Approximate values: calculated results with some random noise added.

For Cl as an interstitial at the interface of Ge on Si(110) (1.59×10¹⁴ per cm²) (remark: another sort of site lies lower), approximate r2SCAN meta-GGA gives the energy at an interstitial site in the interface with respect to the main interfacial site as 0.11 eV.
The table lists the approximate r2SCAN meta-GGA substitutional impurity energy in the second atomic plane of germanium, referenced to the principal interface site for the Ge/Si$_{0.25}$Ge$_{0.75}$(001) heterojunction with an interfacial Ge or Si atom replaced by Ga (sheet concentration of 1.59×10¹⁴ atoms/cm²) (remark: the alloy is an ordered stand-in) as 0.0 eV.
In the case of Si$_{0.75}$Ge$_{0.25}$ on (001) Si with Bi substitution for either Ge or Si at the interface (sheet concentration of 1.69×10¹⁴ atoms/cm²) (remark: the alloy is an ordered stand-in), the substitutional impurity energy in the first atomic plane of silicon, referenced to the principal interfacial site from approximate r2SCAN meta-GGA is about 0.01 eV.
The relative energy (Ga site in bulk-like In$_{0.25}$Ga$_{0.75}$As vs. main interface site) obtained with approximate HSE06 hybrid DFT for substitutional Al on the Ga or In site at the In$_{0.25}$Ga$_{0.75}$As/GaAs(001) heterointerface (sheet concentration of 1.56×10¹⁴ atoms/cm²) is about -0.01 eV.
For Te in place of Ge or Si at the interface of Si0.5Ge0.5 on Si(001) (1.69×10¹⁴ per cm²) (remark: the alloy is an ordered stand-in), the energy on the Si site in the first atomic layer of Si$_{0.5}$Ge$_{0.5}$ relative to the main interface site at the approximate r2SCAN meta-GGA level of theory is about 0.0 eV.
Approximate r2SCAN meta-GGA solute energy relative to the main interface site (Si site, third atomic layer on the Si side) for sulfur occupying Ge or Si lattice sites at the interface of germanium on (111)-oriented silicon (sheet concentration of 1.95×10¹⁴ atoms/cm²): 0.0 eV.
With exchange and correlation described by approximate HSE06 hybrid DFT, the solute energy relative to the main interface site (substituted for Si, second atomic layer on the Si$_{0.75}$Ge$_{0.25}$ side) for Be_Ge or Be_Si at the interface between Si and the Si$_{0.75}$Ge$_{0.25}$(001) substrate (sheet concentration of 1.66×10¹⁴ atoms/cm²) (remark: the alloy is an ordered stand-in) is 0.04 eV.
Result for S in place of Ge or Si at the interface of Ge on Si(111) (1.95×10¹⁴ per cm²), approximate r2SCAN meta-GGA level, substitutional impurity energy in the second atomic plane of silicon, referenced to the principal interface site: about 0.0 eV.
